Estimated by a model fitted to DFT

[ML-HSE06] CuAu-I ordered InGaAs2 (space group P-4m2), Cl interstitial adjacent to the Ga-on-In substitution, an ordered alloy (remark: shallow levels aren't counted): location of ε(+1/-1) above the valence band edge = 0.47 eV
[estimated HSE06] monoclinic HfO2, 1NN complex of the Lu_Hf substitutional defect with N on the O sublattice (remark: shallow levels aren't counted): transition level above valence band (+2/+1) = 1.53 eV
[ML-HSE06] bixbyite Y2O3, nearest-neighbor pair of a C_O substitution and carbon replacing an oxygen atom (remark: shallow levels aren't counted): thermodynamic charge transition level (+8/+6) from the valence band = 0.71 eV
[ML-predicted HSE06] rock-salt MgO, complex of Li at a Mg site and Sn in place of one Mg atom (remark: shallow levels aren't counted): location of ε(+1/-1) above the valence band edge = 4.95 eV